Surrogate-model predictions

Task: estimate the ML-estimated r2SCAN+rVV10 result for Fm-3m VN(100) on a Pm-3m MgAu(100) substrate.
Answer: work of separation per unit area 1.6 J m⁻²

Q: What does ML-estimated r2SCAN+rVV10 give for F-43m GaAs(111)A on a P4/nmm LaOF(101) substrate?
A: The work of separation per unit area is 1.13 J m⁻².

Q: What does ML-estimated r2SCAN+rVV10 give for P-6m2 TaN(10-10) on F-43m BeTe(100) (remark: this method failed a lab check: work of separation)?
A: The work of separation per unit area is 1.26 J m⁻².

Task: estimate the ML-estimated r2SCAN+rVV10 result for Pm-3m ScRh3(111) on a Pnma SrCaSi(001) substrate (remark: this method failed a lab check: work of separation).
Answer: work of separation per unit area 2.47 J m⁻²